Surrogate-model predictions

{"compound": "orthorhombic PtSi(011)/tetragonal Mo5Si3(101) junction", "method": "ML-r²SCAN+rVV10", "ideal work of separation [J/m²]": 3.5}
{"compound": "rhombohedral Ni3S2(10-11)/cubic PbTe(100) junction", "method": "ML-r²SCAN+rVV10", "remark": "this method failed a lab check: work of separation", "ideal work of separation [J/m²]": 0.6}
{"compound": "rhombohedral Ba2NF(10-14)/β-PbF2(110) junction", "method": "ML-r²SCAN+rVV10", "ideal work of separation [J/m²]": 1}
{"compound": "La(111) in contact with wolframite-structured MgWO4(010)", "method": "ML-r²SCAN+rVV10", "remark": "this method failed a lab check: a work of adhesion's change between two substrates", "ideal work of separation [J/m²]": 1.3}
{"compound": "Pt3Sn(111) on Sr-ended SrZrO3(010) (orthorhombic perovskite structure)", "method": "ML-r²SCAN+rVV10", "remark": "this method failed a lab check: a work of adhesion's change between two substrates", "ideal work of separation [J/m²]": 1.2}
{"compound": "hexagonal Nb3Te4(10-10)/fcc Rh(100) junction", "method": "ML-r²SCAN+rVV10", "ideal work of separation [J/m²]": 2.6}
{"compound": "hexagonal WS2(0001)/tetragonal AlInP2(100) [zincblende (110)] junction", "method": "ML-r²SCAN+rVV10", "ideal work of separation [J/m²]": 0.3}
{"compound": "cubic YH2(110)/tetragonal Ni3P(110) junction", "method": "ML-r²SCAN+rVV10", "ideal work of separation [J/m²]": 2.1}
{"compound": "Fm-3m PbSe(111) on R-3c Ga2O3(0001)", "method": "ML-r²SCAN+rVV10", "ideal work of separation [J/m²]": 0.9}
{"compound": "cubic V3Ge(100)/bcc V(100) junction", "method": "ML-r²SCAN+rVV10", "ideal work of separation [J/m²]": 4.5}
{"compound": "C15 LuIr2(100)/tetragonal Cr5B3(001) junction", "method": "ML-r²SCAN+rVV10", "ideal work of separation [J/m²]": 5.1}
{"compound": "C2/m TaAs2(20-1) on Im-3m Cr(110)", "method": "ML-r²SCAN+rVV10", "ideal work of separation [J/m²]": 3.2}
{"compound": "hexagonal Zr5Al3C(0001)/hexagonal C(0001) junction", "method": "ML-r²SCAN+rVV10", "ideal work of separation [J/m²]": 1.1}
{"compound": "tetragonal V8N(100)/cubic Mo3Ga(110) junction", "method": "ML-r²SCAN+rVV10", "ideal work of separation [J/m²]": 5.7}
{"compound": "cubic LaS(100)/orthorhombic Li2PdO2(001) junction", "method": "ML-r²SCAN+rVV10", "remark": "this method failed a lab check: work of separation", "ideal work of separation [J/m²]": 1}
{"compound": "P4/mmm MnIr(110) on I4/mmm Li2CN2(101)", "method": "ML-r²SCAN+rVV10", "remark": "this method failed a lab check: work of separation", "ideal work of separation [J/m²]": 0.8}
{"compound": "tetragonal Ta2Ni(211)/tetragonal BiOF(001) junction", "method": "ML-r²SCAN+rVV10", "remark": "this method failed a lab check: work of separation", "ideal work of separation [J/m²]": 1.6}
{"compound": "P-31m CaSb2O6(10-12) on P63mc AlN(11-20)", "method": "ML-r²SCAN+rVV10", "ideal work of separation [J/m²]": 2.3}
{"compound": "rhombohedral Ni3Se2(01-12)/tetragonal PtS(101) junction", "method": "ML-r²SCAN+rVV10", "remark": "this method failed a lab check: work of separation", "ideal work of separation [J/m²]": 1.2}
{"compound": "TiSi2(001) (Cmcm)/hexagonal AuSn(10-10) junction", "method": "ML-r²SCAN+rVV10", "ideal work of separation [J/m²]": 1.7}
{"compound": "fluorite CaF2(110)/cubic PbSe(110) junction", "method": "ML-r²SCAN+rVV10", "ideal work of separation [J/m²]": 0.4}
{"compound": "fcc Co(110)/PuBr3-type DyCl3(001) junction", "method": "ML-r²SCAN+rVV10", "remark": "this method failed a lab check: work of separation", "ideal work of separation [J/m²]": 0.9}
{"compound": "cubic Ta3Al2C(100)/rhombohedral B(01-12) junction", "method": "ML-r²SCAN+rVV10", "remark": "this method failed a lab check: work of separation", "ideal work of separation [J/m²]": 4.4}
{"compound": "monoclinic MgWO4(010)/tetragonal Sr2ZnN2(110) junction", "method": "ML-r²SCAN+rVV10", "ideal work of separation [J/m²]": 0.9}